{"formula": "Ca4La2Pd12Pt3Au6", "sg": "Cmce", "xc": "ML-r2SCAN meta-GGA", "plasma frequency [eV]": 2.97}
{"formula": "Ti2Co2Sn", "sg": "R-3m", "xc": "ML-r2SCAN meta-GGA", "plasma frequency [eV]": 2.67}
{"formula": "BaLa2Mg2", "sg": "I4/mmm", "xc": "ML-r2SCAN meta-GGA", "plasma frequency [eV]": 2.56}
{"formula": "TiTaCAs", "sg": "P63mc", "xc": "ML-r2SCAN meta-GGA", "plasma frequency [eV]": 2.81}